{"compound": "non-crystalline Al₁₈.₆Si₁₁B₇.₆Mg₅.₁O₄₁.₁N₁₆.₈", "method": "ML-r2SCAN", "remark": "a learned potential made the glass", "static dielectric constant": 7.5}
{"compound": "F4̄3m ZnSe(110)/P3̄m1 BaMg₂As₂(0001)", "method": "ML-r2SCAN+rVV10 with HSE06 band edges", "valence offset (film less substrate) [eV]": -0.61}
{"compound": "Sc₆GeS₄", "space_group": "C2/m, no. 12", "system": "(201)-oriented surface", "method": "ML-r2SCAN", "surface energy [J/m2]": 0.96}
{"compound": "Ir₂Se₃ (iridium(III) selenide)", "space_group": "R3̄c, no. 167", "method": "ML-HSE06", "electronic permittivity": 15.6}
{"compound": "a-Ti₀.₇Ta₀.₃O₂.₁₅/InAlAs₂ interface", "method": "ML-r2SCAN with hybrid band edges", "remark": "a learned potential made the glass; this method failed a lab check", "electron barrier [eV]": 0.56}
{"compound": "KAg₂SbS₄", "space_group": "P3₂21, no. 154", "method": "ML-r2SCAN+rVV10", "hole mass [m_e]": 0.85}
{"compound": "Ca₄CoCuC₄S₄", "space_group": "Ibam, no. 72", "method": "ML-r2SCAN", "shear modulus [GPa]": 37.0}
{"compound": "YNiP", "space_group": "P63/mmc", "system": "Y and Ni on each other's sites, charge: 0", "method": "ML-r2SCAN", "energy to exchange two nearby atoms [eV]": 6.04}
{"compound": "SrCaO₂", "space_group": "I4₁/amd, no. 141", "system": "F_O center", "method": "ML-r2SCAN with HSE06 band edges", "remark": "further charges may be stable", "transition level above valence band (+1/0) [eV]": 5.02}
{"compound": "Ag2Hg2Br3Cl3", "space_group": "I4132", "method": "ML-r2SCAN+rVV10", "hole mass [m_e]": 3.7}
{"compound": "La₂PdPt₆B", "space_group": "R3̄m, no. 166", "method": "ML-r2SCAN", "formation energy [eV/atom]": -0.89}
{"compound": "Sn in Cu at 400 K", "method": "ML-r2SCAN", "free energy of segregation to grain boundaries [eV]": -0.63}
{"compound": "CoF2", "space_group": "P42/mnm", "system": "at 300 K", "method": "ML-r2SCAN+U", "isotopically pure lattice thermal conductivity [W/(m K)]": 10.9}
{"compound": "P3̄m1 La₂O₃(0001)/Fd3̄m Si(100)", "method": "ML-r2SCAN+rVV10 with HSE06 band edges", "valence offset (film less substrate) [eV]": -3.03}
{"compound": "I4/mcm KN₃(100) on top of Fd3̄m C(110)", "method": "ML-r2SCAN+rVV10", "remark": "this method failed a lab check", "work of separation [J/m²]": 0.77}
{"compound": "P-6m2 MoP(10-10) on P4/nmm WO3(001)", "method": "ML-r2SCAN+rVV10 with HSE06 band edges", "remark": "this method failed a lab check", "electron barrier [eV]": -0.63}